Estimated by a model fitted to DFT

ML-predicted r²SCAN+rVV10 gives a film of orthorhombic ZrPtGe(101) on tetragonal SrNb4O6(001) a separation work of 1.5 J/m^2. ML-predicted r²SCAN+rVV10 gives a film of trigonal Sc2C(0001) on rock-salt NaH(100) (remark: this method failed a lab check: work of separation) a separation work of 1 J/m^2. ML-predicted r²SCAN+rVV10 predicts that a film of tetragonal HfSiS(001) on cubic Nb3Al2C(100) has a separation work of 1.7 J/m^2. ML-predicted r²SCAN+rVV10 gives a film of orthorhombic ZrSi(010) on hexagonal MoS2(0001) (remark: this method failed a lab check: work of separation) a separation work of 0.4 J/m^2. ML-predicted r²SCAN+rVV10 gives a film of tetragonal CdZnTe2(112) [zincblende (110)] on rhombohedral RbSmO2(0001) a separation work of 0.3 J/m^2. ML-predicted r²SCAN+rVV10 predicts that P63/mmc C(0001) on P4/nbm BaAl2Te4(100) (remark: this method failed a lab check: work of separation) has a separation work of 0.2 J/m^2. ML-predicted r²SCAN+rVV10 gives a film of bcc W(110) on tetragonal Ca4As2O(101) (remark: this method failed a lab check: work of separation) a separation work of 2 J/m^2. ML-predicted r²SCAN+rVV10 predicts that a film of monoclinic BiSe2(100) on tetragonal SnF4(001) has a separation work of 0.2 J/m^2. ML-predicted r²SCAN+rVV10 predicts that a film of cubic ScAl3(110) on γ-AgI(110) (remark: this method failed a lab check: work of separation) has a separation work of 1.2 J/m^2. ML-predicted r²SCAN+rVV10 predicts that P42/nmc ZrO2(001) on R-3m B(01-12) has a separation work of 3.1 J/m^2. ML-predicted r²SCAN+rVV10 predicts that P63/mmc Co(0001) on R-3 BaSnF6(11-20) (remark: this method failed a lab check: work of separation) has a separation work of 0.4 J/m^2. ML-predicted r²SCAN+rVV10 gives a film of cubic VH2(110) on L12 VIr3(100) a separation work of 4.3 J/m^2. ML-predicted r²SCAN+rVV10 predicts that a film of rhombohedral MgAl2Se4(0001) on wurtzite-stannite Cu2MgSiSe4(010) has a separation work of 0.2 J/m^2. ML-predicted r²SCAN+rVV10 gives Im-3m Ta(111) on Fm-3m Pt(100) a separation work of 6.7 J/m^2. ML-predicted r²SCAN+rVV10 gives a film of cubic Ir(100) on cubic CaO(100) (remark: this method failed a lab check: work of separation) a separation work of 1.2 J/m^2. ML-predicted r²SCAN+rVV10 gives I4/mcm Hf2Ge(112) on Pm-3m PrHg(111) a separation work of 2.7 J/m^2. ML-predicted r²SCAN+rVV10 gives Fm-3m Ag(111) on P63mc CdS(0001)A (remark: this method failed a lab check: work of separation) a separation work of 0.9 J/m^2. ML-predicted r²SCAN+rVV10 predicts that a film of PuBr3-type DyCl3(010) on cubic BaF2(111) has a separation work of 0.2 J/m^2. ML-predicted r²SCAN+rVV10 gives a film of hexagonal V2AlC(10-10) on hexagonal KSnAs(10-10) (remark: this method failed a lab check: work of separation) a separation work of 1.3 J/m^2. ML-predicted r²SCAN+rVV10 gives I4/mcm CuAl2(110) on Pm-3m BaMoO3(111) a separation work of 2.4 J/m^2. ML-predicted r²SCAN+rVV10 gives Ta(110)/HfGeO4(001) (remark: this method failed a lab check: a work of adhesion's change between two substrates) an ideal work of separation (W_sep) of 3.3 J/m^2. ML-predicted r²SCAN+rVV10 gives a film of body-centered tetragonal In(110) on orthorhombic Si2CN4(100) (remark: this method failed a lab check: work of separation) a separation work of 1 J/m^2. ML-predicted r²SCAN+rVV10 gives a film of cubic Ca(111) on hexagonal SrPd5(10-10) a separation work of 3.6 J/m^2. ML-predicted r²SCAN+rVV10 gives a film of rhombohedral PdCoO2(01-15) on hexagonal WC(10-10) a separation work of 3.2 J/m^2. ML-predicted r²SCAN+rVV10 gives a film of trigonal Ti2O(10-10) on monoclinic LaNbO4(010) (remark: this method failed a lab check: work of separation) a separation work of 2.3 J/m^2. ML-predicted r²SCAN+rVV10 gives I4/mcm Ta2B(101) on I41md NbP(001) a separation work of 4.6 J/m^2. ML-predicted r²SCAN+rVV10 predicts that a film of tetragonal Hf2Si(211) on tetragonal Co2B(110) has a separation work of 4.7 J/m^2. ML-predicted r²SCAN+rVV10 gives a film of TiSi2(001) [Fddd] on cubic DyH2(111) a separation work of 2.1 J/m^2. ML-predicted r²SCAN+rVV10 predicts that a film of tetragonal Ni3P(101) on β′-NbRu(110) has a separation work of 4.4 J/m^2. ML-predicted r²SCAN+rVV10 gives a film of hexagonal Ta4AlC3(0001) on stannite Cu2CdGeTe4(103) (remark: this method failed a lab check: work of separation) a separation work of 2.8 J/m^2. ML-predicted r²SCAN+rVV10 predicts that a film of anti-ThCr2Si2-type Gd2BiO2(001) on zinc-blende ZnTe(100) (remark: this method failed a lab check: work of separation) has a separation work of 1.9 J/m^2. ML-predicted r²SCAN+rVV10 gives Rh(111)/Ta-terminated tungsten carbide-structured TaN(10−12) (remark: this method has passed no lab check, and failed one on pairs that react) an ideal work of separation (W_sep) of 5.2 J/m^2.